Machine-learning estimates, not calculations

estimated r2SCAN+rVV10 gives Cu(001) on PbWO4(101) (scheelite structure) (remark: this method failed a lab check: a work of adhesion's change between two substrates) a work of separation (WoS) of 0.72 J/m².